Task: estimate the ML-r2SCAN+rVV10 result for Cs2RbErO3 [C2/m, monoclinic].
Answer: hole eff. mass 5.0 m_0

Task: estimate the ML-r2SCAN+rVV10 result for TlHgInTe4 [I-4, tetragonal].
Answer: hole eff. mass 0.44 m_0

Q: What does ML-r2SCAN+U give for K2PtSiO4 [Pca21, orthorhombic]?
A: The hole eff. mass is 6.0 m_0.

Q: What does ML-r2SCAN+rVV10 give for Gd4AlTlGeS9 [P21/m]?
A: The hole eff. mass is 2.00 m_0.